Machine-learning estimates, not calculations

Formula & Theory & Remark & Work of separation [J/m²] \\
\hline
As(0001) on top of CaCN$_{2}$(11$\bar{2}$0) & estimated r²SCAN+rVV10 & this method failed a lab check: work of separation & 0.36 \\
AgScO$_{2}$(01$\bar{1}$2) on top of PbClF(001) & estimated r²SCAN+rVV10 & - & 0.46 \\
Nb$_{2}$C(0001)/Rh(001) interface & estimated r²SCAN+rVV10 & this method has passed no lab check, and failed one on pairs that react & 6.42 \\
NiB(110) on top of TaGe$_{2}$(10$\bar{1}$0) & estimated r²SCAN+rVV10 & - & 3.28 \\